Approximate values from a learned model for known or invented materials:

crystal	space group	theory	plasma frequency [eV]
Ag4Ba3Fe2Ga2W4	I4/mmm	ML-DFT-r2SCAN	2.50